Predictions of a model fitted to DFT

When Y12MgPd6 (C2/m) is calculated with ML-DFT (r2SCAN), the E_coh per atom is 4.53 eV per atom.